Approximate values from a learned model for materials that may not exist (not first-principles results):

The (210) surface of Sc4SnS2 (I41/amd) was studied in ML-r²SCAN, where its electron work function equals 3.43 eV.
A dilute Ge impurity in Ru (P6_3/mmc, #194) was studied in ML-r²SCAN, where its E_sol relative to the pure solute element equals 0.22 eV.
A N-on-O substitution (N_O) in Sr2CuO2Br (R-3m, #166) was studied in ML-r2SCAN with HSE06 band edges (remark: further charges may be stable), where its donor level (+/0) above E_v equals 0.88 eV.
A neutral vacancy on the Si sublattice (V_Si) in NiSi2 (Cmcm, #63) (silicon chemical potential at its upper limit) was studied in ML-r²SCAN, where its formation energy E_f equals 0.36 eV.
Within ML-r2SCAN+rVV10 with HSE06 band edges, Cr(110) on LaPO4(010) (monazite structure) is found to have a Schottky barrier height for electrons of 3.03 eV.
F-43m AlSb(110) on I4/mcm W5Si3(110) was studied in ML-r2SCAN+rVV10 (remark: this method failed a lab check), where its separation work equals 2.23 J m-2.
amorphous Se51Y30Sc19 oxide was studied in ML-r²SCAN (remark: a learned potential made the glass), where its formation energy per atom equals -2.48 eV per atom.
amorphous Ga12Ge33S45Si10 was studied in an ML model of a learned potential, where its density equals 3.32 g/cm³.
Within ML-r²SCAN, a (10-1)-oriented surface of V10Co15Ge2P3Ru10 (Cm, #8) is found to have an electron work function of 4.38 eV.
Within ML-r2SCAN+U+rVV10, LaTlMoW3O12 (P-1) is found to have a formation energy of -2.33 eV per atom.
Within ML-r2SCAN+rVV10 with HSE06 band edges, Fm-3m Rh(110) on R-3m Ca3V2O8(01-12) (remark: this method failed a lab check) is found to have a Schottky barrier height for electrons of 1.32 eV.
Ba16SrGaSi7Rh7 (R3m, #160) was studied in ML-r2SCAN+rVV10, where its B_0 equals 20.0 GPa.
TmAu3Mn4O12 (Im-3) was studied in ML-HSE06 (remark: 4f levels left out), where its estimated band gap equals 0.00 eV.
Within ML-r²SCAN, Zn4GeSiS4 (R3m) is found to have an ε_elec from r2SCAN of 7.15.
K2Ba4Pb7P2O24 (P-1) was studied in ML-r²SCAN, where its formation energy equals -1.85 eV per atom.
Within ML-r2SCAN and r2SCAN+rVV10, LiY6Al9Se6S14O3 (Cm, #8) is found to have a low-frequency dielectric constant of 10.0.
A dilute Sc impurity in Sn (R-3m, #166) was studied in ML-r2SCAN+rVV10, where its E_sol relative to the pure solute element equals 0.03 eV.
A (101)-oriented surface of Rb3AsTeSe3 (Pnma, #62) was studied in ML-r²SCAN, where its surface energy σ equals 0.17 J m-2.
amorphous Ta94Zn6 oxide was studied in ML-r2SCAN+rVV10 (remark: a learned potential made the glass), where its formation energy per atom equals -2.98 eV per atom.
Within ML-r²SCAN, the (101) surface of CdSnP2 (P-4m2) (from the bulk band edges) is found to have a valence band maximum below the vacuum level of 5.05 eV.
amorphous Ge14Se73Si13 was studied in an ML model of a learned potential, where its density equals 3.54 g/cm³.
Within ML-r2SCAN+rVV10, amorphous Ta0.76Ti0.2Hf0.04O2.38 (remark: a learned potential made the glass) is found to have a formation energy per atom of -3.10 eV per atom.
Within ML-r2SCAN+rVV10, LaInO3 (001) (orthorhombic perovskite type) covered by Pd (001) (remark: this method failed a lab check) is found to have an ideal work of separation (W_sep) of 1.73 J m-2.
Within ML-r²SCAN, amorphous Sb38Se49Te13 (remark: a learned potential made the glass) is found to have a total dielectric constant (electronic + ionic) of 33.3.